Learned estimates of DFT results for possibly hypothetical materials

## SnSrO3(110) (space group I4/mmm, No. 139), from the bulk band edges
ML-HSE06 results
ionization energy: 6.75 eV

## Sc4O4S3(001) (space group Amm2, No. 38), from the bulk band edges
ML-HSE06 results
ionization energy: 6.48 eV

## SrYAgSe3 (space group Cmcm), (110) surface, from the bulk band edges
ML-HSE06 results
ionization energy: 5.43 eV

## SnSr2Ba3Se6S7(10-1) (space group P21/c, No. 14), from the bulk band edges
ML-r²SCAN+rVV10 results
ionization energy: 4.72 eV